Estimated by a model fitted to DFT

F-43m TiPtSn(110) on Fdd2 Au2O3(010); estimated r2SCAN+rVV10; ideal work of separation (W_sep): 4.16 J/m2
Fd-3m LaPt2(100) on Fm-3m TiC(100); estimated r2SCAN+rVV10; ideal work of separation (W_sep): 2.29 J/m2